Neural-network predictions for materials that may not exist

We ran ML-r2SCAN shifted to the HSE06 gap on BaNbF6 (P-1) and found that its predicted absorption onset energy minus bandgap is 0.16 eV.
We ran ML-r2SCAN+rVV10 shifted to the HSE06 gap on Tl3IF2 (P2_1/m) and found that its predicted absorption onset energy minus bandgap is 0.18 eV.